Estimates for ideal, clean interfaces

compound & theory & remark & ideal work of separation [J m⁻²] \\
\hline
P41212 Ti5Si4(001) on Pm-3n V3Sb(110) & estimated r2SCAN+rVV10 & - & 4.93 \\
cubic MgAu(110) deposited on hexagonal Er(10$\bar{1}$1) & estimated r2SCAN+rVV10 & - & 2.34 \\
I4/mcm Hf2Si(211) on P4mm PbTiO3(100) & estimated r2SCAN+rVV10 & this method failed a lab check: work of separation & 2.19 \\
cubic Nb$_3$Te(100) deposited on hexagonal ZrB$_2$(11$\bar{2}$0) & estimated r2SCAN+rVV10 & - & 4.53 \\
tetragonal Nb$_5$Se$_4$(100) deposited on orthorhombic PtGe$_2$(010) & estimated r2SCAN+rVV10 & - & 0.84 \\
orthorhombic Au$_2$O$_3$(110) deposited on rhombohedral Sr$_2$NBr(10$\bar{1}$4) & estimated r2SCAN+rVV10 & - & 3.11 \\
orthorhombic NiSi(001) deposited on tetragonal Pd$_4$Se(100) & estimated r2SCAN+rVV10 & - & 4.17 \\
orthorhombic YF$_3$(010) deposited on cubic CsH(100) & estimated r2SCAN+rVV10 & - & 0.28 \\
Fd-3m HfMo2(100) on Pm-3m HoTl(100) & estimated r2SCAN+rVV10 & - & 4 \\
monoclinic Te$_2$O$_5$(001) deposited on rhombohedral GaF$_3$(01$\bar{1}$2) & estimated r2SCAN+rVV10 & - & 1.59 \\
tetragonal TaO$_2$(100) deposited on hexagonal Er(10$\bar{1}$0) & estimated r2SCAN+rVV10 & - & 3.09 \\
cubic PtIn$_2$(111) deposited on cubic KTaO$_3$(110) & estimated r2SCAN+rVV10 & this method failed a lab check: work of separation & 0.88 \\